Surrogate-model predictions for possibly hypothetical materials (not calculations):

Compound; Space group; Case; Method; Remark; Result
C3 Cr2 Nb2; Cmcm; -; ML-PBEsol + SOC; -; resistivity at 300 K 71 μΩ cm
InAlAs (In fraction 0.875)–In₀.₈₁₂₅Ga₀.₁₈₇₅As₀.₈₇₅Sb₀.₁₂₅ heterointerface, pseudomorphic on GaSb(001); -; -; ML-HSE06 + SOC; this method failed a lab check; hole barrier from the first layer into the second -0.17 eV
ordered BeFeSiSb₀.₅As₃.₅; Pc; As vacancy, in the growth that favours it most; ML-r²SCAN+rVV10 with HSE06 band edges; further charges may be stable; formation energy with Fermi level in mid gap 2.13 eV
RaZnPF; P4/nmm; (101) surface, from the bulk band edges; ML-r2SCAN meta-GGA; -; ionization potential 3.47 eV
orthorhombic GeS(100)/hexagonal SrCuAs(0001), fit 3; -; -; ML-r²SCAN+rVV10; this method failed a lab check; work of separation 0.78 J/m²
Co1 Mn1 Nd2 O6; C2/m; -; ML-r²SCAN+U; without LO-TO splitting; highest zone-center phonon 645 cm-1
Ca3Bi2Te6; C2/m; neutral Te vacancy, Te-rich; ML-r²SCAN+rVV10; -; formation energy 2.26 eV
SrDy2In2O7; P4222; -; ML-r2SCAN meta-GGA; -; bulk modulus 146 GPa
ZnSiO2(OH)2; P1; -; ML-r2SCAN meta-GGA; without LO-TO splitting; highest zone-center phonon 3644 cm-1
amorphous Si39Ge29Te32; -; -; ML-r2SCAN meta-GGA; a learned potential made the glass; static dielectric constant 17.9
Fe12 Sb6 Sn1; Pmc2₁; -; ML-r²SCAN, quasi-harmonic to first order; -; mean linear thermal expansion at 300 K by r2SCAN 15.2 10⁻⁶/K
K₀.₅Ag₀.₅Nb₀.₅Sb₀.₅O₃–CaTiO₃ heterointerface, pseudomorphic on PbTiO₃(001); -; -; an ML model of a dielectric-dependent hybrid + SOC; this method failed a lab check; electron barrier from the first layer into the second -0.39 eV
BaVZnAgSn3; R-3m; (0001) surface; ML-r2SCAN meta-GGA; -; work function 2.71 eV
melt-quenched amorphous Ni₀.₄₉S₀.₃₄La₀.₁₇; -; -; ML-r²SCAN+rVV10; a learned potential made the glass; formation energy -0.92 eV/atom
BaGe on GaP(001); -; -; ML-r²SCAN with HSE06 band edges; this method failed a lab check; electron barrier 1.06 eV
Be1 Sb2 Sn1; I4̄2d; Be vacancy; ML-HSE06 hybrid DFT; further charges may be stable; transition level above valence band (0/-1) 0.09 eV
Fe3 Fr1 O10 P2; R3; -; ML-r²SCAN+U; -; formation energy -2.13 eV/atom
Mo; Im-3m; dilute In solute; ML-r2SCAN meta-GGA; -; heat of solution from its element 0.84 eV
AuIn₂(111)/monolayer HfS₂ contact; -; -; ML-r²SCAN+rVV10 with HSE06 band edges; this method failed a lab check; electron barrier 0.28 eV
amorphous SiO2/HfO2 with an oxide layer of 75% Po and 25% Ta; -; -; ML-r2SCAN meta-GGA; "a learned potential made the glass; this method failed a lab check; the HfO2 is largely crystalline"; threshold shift -0.865 V
ZnS₀.₆₂₅Se₀.₁₂₅Te₀.₂₅–AlGaAs (Al fraction 0.6875) heterointerface, pseudomorphic on Ge(110); -; -; ML-HSE06 + SOC; this method failed a lab check; electron barrier from the first layer into the second 0.29 eV
Al₀.₅Ga₀.₅As₀.₄₃₇₅Sb₀.₅₆₂₅–GaAs heterointerface, pseudomorphic on GaAs(001); -; -; ML-HSE06 + SOC; this method failed a lab check; hole barrier from the first layer into the second 0.52 eV
Ti3Cu4 on CdZnTe2(110); -; -; ML-r2SCAN meta-GGA; -; interface energy 0.33 J/m²
Ge–AlGaAs (Al fraction 0.0625) heterointerface, pseudomorphic on Si₀.₃₇₅Ge₀.₆₂₅(001); -; -; ML-HSE06 + SOC; this method failed a lab check; hole barrier from the first layer into the second 0.62 eV
amorphous Ti₀.₈Hf₀.₂O₂/monolayer WSe₂ interface; -; -; ML-r²SCAN with hybrid band edges; "a learned potential made the glass; this method failed a lab check"; electron barrier -0.15 eV
MgHfO3; R3c; (11-23) surface, from the bulk band edges; ML-HSE06 hybrid DFT; -; ionization potential 7.91 eV
melt-quenched amorphous silicon lanthanum oxynitride (La/(Si+La) = 0.02, N/(N+O) = 0.12); -; -; ML-r2SCAN meta-GGA; a learned potential made the glass; estimated gap with tail states 3.92 eV
Cs2 S6 Ta1 U1; Fm3̄m; -; ML-HSE06 hybrid DFT; -; estimated band gap 1.07 eV
Br2 Cs2 I4 U1; P1̄; -; ML-r²SCAN+U; -; electron effective mass 18.7 m_e
Cs2 Se1 Y3; Immm; neutral Se vacancy, Se-rich; ML-r2SCAN meta-GGA; -; formation energy 4.61 eV
MgS–MgSeTe (Te fraction 0.75) heterointerface, pseudomorphic on InP(001); -; -; ML-HSE06 + SOC; this method failed a lab check; hole barrier from the first layer into the second -1.76 eV
sulfur in palladium at 500 K; -; -; ML-r2SCAN meta-GGA; -; free energy of segregation to grain boundaries -1.12 eV